These calculated values have been blurred a little, so none is exact

1. rhombohedral LaAlO3 (space group R-3c), Sr on La's site next to a vacancy of La: approximate HSE06 hybrid DFT (remark: Sr_La–v_La(+1) has rearranged away from the named sites; the host may rearrange around Sr_La–v_La(+1); a lower state of Sr_La–v_La(+1) may be missing) binding energy of the complex (positive = bound) for (Sr_La–V_La)^• from Sr_La^× + V_La^• 1.08 eV
2. ordered Hf0.5Zr0.5O2 (space group Pc), Sr_Hf–W_Hf complex, ordered mixed crystal: approximate HSE06 hybrid DFT (remark: some electrons of Sr_Hf–W_Hf(-6) may be the host's own; Sr_Hf–W_Hf(-6) may not be converged; some electrons of W_Hf(-4) may be the host's own) binding energy of the complex (positive = bound) for (Sr_Hf–W_Hf)′′′′′′ from Sr_Hf′′ + W_Hf′′′′ -0.7 eV
3. baddeleyite-type hafnium dioxide, Nb_Hf–Si_Hf complex: approximate HSE06 hybrid DFT binding energy of the complex (positive = bound) for (Nb_Hf–Si_Hf)^× from Nb_Hf^× + Si_Hf^× 0.14 eV
4. cubic Y2O3 (space group Ia-3), Ca on Y's site next to Ge on Y's site: approximate HSE06 hybrid DFT binding energy of the complex (positive = bound) for (Ca_Y–Ge_Y)′′ from Ca_Y′ + Ge_Y′ 0.22 eV